Learned estimates of DFT results for real and hypothetical materials:

When Ba₂Tl₂SnF₄ [Cmm2] is calculated with ML-DFT (r2SCAN), the effective hole mass is 0.55 mₑ. We ran ML-DFT (r2SCAN) on the (021) surface of Li2Tm2Si3 [Cmcm] and found that its electron work function is 3.17 eV. We ran ML-DFT (r2SCAN) on Li₂Cr₂ZrS₆ [P3̄1m] (remark: without LO-TO splitting) and found that its top zone-centre optical mode is 375 cm⁻¹. We ran ML-r2SCAN+rVV10 with HSE06 band edges on Fm-3m CdF2(111) on F-43m InSb(100), fit 2 and found that its valence band offset of CdF₂ with respect to InSb is -5.02 eV. When the interface of AlAs₁₋ₓSbₓ (x = 0.6875) with AlP, (001) orientation, at the in-plane lattice constant of GaAs is calculated with ML-HSE06 + SOC (remark: this method failed a lab check), the valence band offset of AlAs₀.₃₁₂₅Sb₀.₆₈₇₅ with respect to AlP is 1.37 eV. When KHo₃Ge₂O₈F₂ [C2/c] is calculated with ML-DFT (r2SCAN), the effective hole mass is 5.9 mₑ. We ran ML-DFT (r2SCAN) on Zr6Rh7Pd16 [Fm-3m] (remark: without LO-TO splitting) and found that its top zone-centre optical mode is 241 cm⁻¹. We ran ML-r2SCAN+rVV10 on the (100) face of BaCuAuSb₂ [P4/nmm] and found that its electron work function is 3.91 eV.